Compound  Symmetry  Case  Functional  Remark  Acceptor ionization energy (0/-) [eV]
Al₁₄Sr₁₁O₃₂  C2  N on the O site  ML-r2SCAN with HSE06 band edges  further charges may be stable  2.26
Sr2Zr2PdO8  P-43n  interstitial O  ML-DD-RSH-CAM  further charges may be stable  2.68
CdSbS₂Cl  Pnma  Fe on the Sb site  ML-DD-RSH-CAM  further charges may be stable  0.97
Ga₃Al₉Y₄N₁₆  Cc  N-on-Al antisite defect  ML-r2SCAN with HSE06 band edges  further charges may be stable  2.39
Hf₃Mg₄O₁₀  I4/mmm  vacancy on the Mg sublattice  ML-DFT-HSE06  further charges may be stable  0.72
Bi₂Te₆O₂₁  P-1  Pb on the Bi site  ML-r2SCAN+rVV10 with HSE06 band edges  further charges may be stable  1.20
Rb₄Th₂P₆Se₁₈  P-1  N on the Se site  ML-r2SCAN+rVV10 with HSE06 band edges  further charges may be stable  0.63
Ta₇AcS₁₉  P-6c2  native Ac interstitial  ML-r2SCAN with HSE06 band edges  further charges may be stable  1.60
Ba₂SeS  R-3m  K on the Ba site  ML-r2SCAN+rVV10 with HSE06 band edges  further charges may be stable  0.38
CoTl₂Se₂  Cmc2₁  Sb on the Se site  ML-r2SCAN with HSE06 band edges  further charges may be stable  0.43
silver aluminate  Pna2₁  Mg on the Al site  ML-r2SCAN with HSE06 band edges  further charges may be stable  1.31
ilmenite-type calcium stannate  -  Nb on the Sn site  ML-r2SCAN with HSE06 band edges  further charges may be stable  4.73